Estimates, from a fitted model

For each compound: ML-estimated formation enthalpy [eV/atom]; ML-estimated Young's modulus [GPa]; ML-estimated volume modulus [GPa]; ML-estimated Debye θ [K]; ML-estimated melting temperature [K]
PrV2As3O14 -2.10 87 63 387 1109
As2S0.3Se2.7 (space group Pnma) -0.16 31.5 18.6 181 626
Te0.9Se0.1 -0.03 41.1 20.3 152 667
BeGa2H8 0.03 17.5 9.9 274 303
MnZnBr4 -1.16 22.2 18.2 149 693
CuPb3Se7 -0.30 39.6 39.0 159 877
Tl2S3 (space group C2/c) -0.23 25.5 24.2 141 658
CuAg6TeO7 -0.54 51 83 213 982
Br4Rb2Sn -1.50 16.2 11.7 128 707
Cr2PdO4F2 (space group Pnma) -1.93 125 88 421 1200
YbAg3O3 -1.40 65 91 213 1340
EuH12I3O6 -1.14 19.7 17.0 199 565
NaAlH2C0.95Ru0.05O5 -2.00 77 48.6 515 884
SiCu -0.04 157 119 431 940
LiPb9Br7O9 -1.17 34.0 33.0 149 892
PrCdP2BrO7 -2.66 88 71 355 1402
Os7IrO16 -1.03 270 288 436 1851
Co5Sn4 -0.10 174 139 344 1293
Cu5Pb3 0.08 77 73 204 824
ZrNi2Si -0.78 203 167 403 1788
MnB2O4 -2.61 217 193 759 1585
silicon monoselenide (SiSe) -0.43 42.6 27.1 244 1113
Cu2Sn -0.05 109 103 289 957
cadmium selenate (CdSeO4) -1.09 71 63 308 1045
Ti5Pb3 -0.27 96 94 224 1575
Ga7Mo10 -0.15 262 206 428 1764
GdIO -2.96 57 38.1 199 1767
AlTlSe3 -0.66 30.6 23.0 159 889
HfBeAs2 -0.71 145 107 346 1855
TiPd4 -0.47 196 188 316 1679
CsGa13 -0.10 71 50 264 565
AgNi7 0.03 181 168 396 1535